Crystal  Symmetry  System  Theory  Remark  Result
ScTaRh2Bi2  Pmn21  -  ML-r2SCAN  -  largest thickness coupling k2 0.54 %
Nb2O4Se  R-3m  -  ML-r2SCAN + spin-orbit coupling  -  r2SCAN gap with the coupling 0.43 eV
C14H18Br2O2N2  P2/c  -  ML-HSE06  -  predicted least direct gap 3.66 eV
BiSrO2Br  Cmcm  point defect H_i, Δμ at the growth limit of lowest defect ΔHf  ML-r2SCAN with HSE06 band edges  further charges may be stable  formation energy with Fermi level at valence band top (charge -1) 5.15 eV
SiSn3C7  C2  T/K = 300  ML-r2SCAN  -  median speed (heat carriers) 3.61 km/s
Ta2Sr4O9  P-3c1  T/K = 300  ML-r2SCAN  -  frequency below which heat is carried (50%) 44.1 cm-1
Pt6Sn6AlSc8La3  Fmm2  -  ML-r2SCAN  -  highest plasma frequency 2.73 eV
melt-quenched amorphous B14C73N13 (3.153 g/cm3)  -  -  ML-r2SCAN+rVV10  a learned potential made the glass; the potential biases the coordination  mean coordination 3.7
Si28H24N6NiO4S4  P-1  -  ML-r2SCAN  -  r2SCAN gap without the coupling 1.29 eV
Au3Zr3Sb4  I-43d  -  ML-r2SCAN  -  electron polaron mass 0.43 m_e
Bi2Te2Se  R-3m  Rh on Bi's site, in the growth that favours it most  ML-r2SCAN+rVV10 with HSE06 band edges  further charges may be stable  formation energy with Fermi level at valence band top (charge -1) 1.59 eV
Pd3Co4Fe  Immm  -  ML-r2SCAN  -  states at the Fermi level 0.662 per eV per atom
Mo4Yb2BaO16  C2/c  -  ML-r2SCAN+rVV10 and r2SCAN  -  hole polaron mass 9.1 m_e
MoW3Hg2Se8  P-3m1  -  ML-r2SCAN+rVV10  -  elastic constant (C11) 159 GPa
Nb8C4O  R-3m  -  ML-r2SCAN  -  reflectance (650 nm) 55.9 %
CdFr2S2  Ibam  -  ML-r2SCAN+rVV10 shifted to the HSE06 gap  -  refractive index at 589 nm (along c) 2.19
In2IrCa8  C2/m  -  ML-r2SCAN  -  reflectance (650 nm) 55.0 %
ZnBaF6  R-3m  -  ML-r2SCAN shifted to the HSE06 gap  -  onset of direct absorption at 10 per μm 2.14 eV
Sc3FeO8  Cm  -  ML-r2SCAN+U  -  elastic constant (C66) 55.9 GPa
HfGe  P213  -  ML-r2SCAN  -  vibrational free energy (50 K) 26.0 meV/atom
Sc18Zr6Mg4AsP3  Pmmn  -  ML-r2SCAN  -  absorption of a small sphere in water (700 to 1350 nm) 5.59 μm²/μm³
ZnSnSb2 (zinc tin antimonide)  I-42d  point defect O_Sb, Δμ at the growth limit of lowest defect ΔHf  ML-r2SCAN+rVV10 with HSE06 band edges  further charges may be stable  formation energy with Fermi level at valence band top (charge 0) 2.19 eV
majindeite (Mo3Mg2O8)  -  point defect H_i  ML-DD-RSH-CAM  further charges may be stable  transition level below conduction band (+1/0) 1.41 eV
ZrBi  Cmcm  -  ML-r2SCAN+rVV10  -  absorption of a small sphere in water (700 to 1350 nm) 4.17 μm²/μm³